Estimates, from a fitted model

Here, Na$_4$Nb$_3$HS$_{10}$ has an ML-estimated index n of 2.5. Does anyone have the ML-estimated bulk modulus K of Co0.4NiPRh0.6 handy?
It's 192 GPa.